Estimates from a network trained on simulations for real and hypothetical materials (not first-principles results)

PtRuMnV (space group Pmmm); ML-DFT-r2SCAN; bulk resistivity at room temperature: 19.0 μΩ·cm